Within ML-r2SCAN, Al4LaNaSi4 [#123] is found to have an elastic stiffness C11 of 117 GPa.
Al7Au4Sr3 [#12] was studied in ML-r2SCAN, where its elastic stiffness C11 equals 123 GPa.
Ca9Zn3Au4 [I4mm] was studied in ML-r²SCAN+rVV10, where its elastic stiffness C11 equals 57 GPa.
Si7Y4 [#12] was studied in ML-r2SCAN, where its elastic stiffness C11 equals 140 GPa.